Estimates for ideal, clean interfaces

compound & functional & work of separation [J/m²] \\
\hline
trigonal Nd$_2$O$_2$Se(0001) grown on cubic CaO(100) & ML-predicted r²SCAN+rVV10 & 0.82 \\